# Values estimated by a neural network for possibly hypothetical materials (not first-principles results)

With ML-r2SCAN with HSE06 band edges, we obtain for hydrogen replacing oxygen (H(O)) in monoclinic Ca5SrO6 (C2/m) (remark: further charges may be stable) a (1+/0) CTL above the VBM of 4.3 eV.
With ML-r2SCAN, we obtain for nickel replacing calcium (Ni(Ca)) in monoclinic CaNa2O2 (Cm) (remark: further charges may be stable) a (1+/0) CTL above the VBM of 1.4 eV.
Calculations on V on Co's site in C20H14Co (P-1) with ML-r2SCAN with HSE06 band edges (remark: further charges may be stable) yield a (1+/0) CTL above the VBM of 0.9 eV.
With ML-HSE06, we obtain for sulfur replacing nitrogen (S(N)) in hexagonal GaN (P63mc) (remark: further charges may be stable) a (1+/0) CTL above the VBM of 3.2 eV.
With ML-HSE06, we obtain for a native cadmium interstitial (Cd(i)) in trigonal ordered Cd0.5Zn0.5S (P3m1) (remark: further charges may be stable) a (1+/0) CTL above the VBM of 2.1 eV.
Calculations on interstitial N in WO3N2H4 (P3221) with ML-HSE06 (remark: further charges may be stable) yield a (1+/0) CTL above the VBM of 2.0 eV.
With ML-r2SCAN with HSE06 band edges, we obtain for niobium replacing hafnium (Nb(Hf)) in trigonal Hf2CN4 (P-3m1) (remark: further charges may be stable) a (1+/0) CTL above the VBM of 2.7 eV.
Calculations on a hydrogen interstitial defect (H(i)) in monoclinic Pt2CuS4 (P2/m) with ML-r2SCAN with HSE06 band edges (remark: further charges may be stable) yield a (1+/0) CTL above the VBM of 0.9 eV.
Calculations on lithium replacing magnesium (Li(Mg)) in orthorhombic WMg3N4 (Pmn21) with ML-HSE06 (remark: further charges may be stable) yield a (1+/0) CTL above the VBM of 0.2 eV.
With ML-r2SCAN with HSE06 band edges, we obtain for a native lithium interstitial (Li(i)) in tetragonal Zn3Li2S4 (P-42m) (remark: further charges may be stable) a (1+/0) CTL above the VBM of 3.6 eV.
Calculations on praseodymium replacing calcium (Pr(Ca)) in monoclinic Ga2MgCa2P4 (C2/m) with ML-HSE06 (remark: further charges may be stable; 4f levels left out) yield a (1+/0) CTL above the VBM of 1.0 eV.
Calculations on an oxygen monovacancy (V(O)) in rhombohedral AlAgO2 (R-3m) with ML-DD-RSH-CAM (remark: further charges may be stable) yield a (1+/0) CTL above the VBM of 2.2 eV.
Calculations on a native sodium interstitial (Na(i)) in orthorhombic HoNa3Sb2 (Pmmm) with ML-r2SCAN with HSE06 band edges (remark: further charges may be stable; 4f levels left out) yield a (1+/0) CTL above the VBM of 0.6 eV.
Calculations on antimony replacing lithium (Sb(Li)) in orthorhombic AlLiCs2As2 (Cmce) with ML-HSE06 (remark: further charges may be stable) yield a (1+/0) CTL above the VBM of 1.1 eV.
With ML-DD-RSH-CAM, we obtain for Se vacancy in InMgAlSe4 (Imma) (remark: further charges may be stable) a (1+/0) CTL above the VBM of 1.5 eV.
Calculations on chromium replacing indium (Cr(In)) in tetragonal In2LiAsS2 (I-4m2) with ML-r2SCAN+rVV10 with HSE06 band edges (remark: further charges may be stable) yield a (1+/0) CTL above the VBM of 0.4 eV.